Learned estimates of DFT results for real and hypothetical materials (not calculations)

Compound & Space group & Functional & Atomisation energy per atom [eV atom⁻¹] \\
\hline
Zr9Zn14CuTe3Pd3Au3 & P-6 & ML-r2SCAN & 3.67 \\
LaSn$_5$ & Immm & ML-r2SCAN & 3.67 \\
AlClO$_3$ & R-3 & ML-r2SCAN & 4.23 \\
Cs3RbK2I6 & C2/m & ML-r2SCAN+rVV10 & 2.86 \\
BaTc$_3$HgGe$_2$Pb$_7$ & Cm & ML-r2SCAN+rVV10 & 3.74 \\
Hf$_2$CuNiC$_2$ & Pmmm & ML-r2SCAN & 6.65 \\
Ac$_2$TeO$_6$ & C2 & ML-r2SCAN+rVV10 & 5.84 \\
Bi2Pb3S3 & R-3 & ML-r2SCAN+rVV10 & 3.31 \\
GdO$_2$ & Pnma & ML-r2SCAN+rVV10 & 6.60 \\
PtBe$_4$Zn & F-43m & ML-r2SCAN & 4.15 \\
boron selenide & Cmc2$_1$ & ML-r2SCAN & 4.10 \\
InRh$_4$Te$_8$ & F-43m & ML-r2SCAN+rVV10 & 3.91 \\
RhIrB & Fdd2 & ML-r2SCAN & 6.49 \\
LaGeTe$_4$ & Cmc2$_1$ & ML-r2SCAN+rVV10 & 3.78 \\
AgPdSe3 & C2/m & ML-r2SCAN & 3.07 \\
Bi$_2$TeSe$_5$ & Pm & ML-r2SCAN+rVV10 & 2.87 \\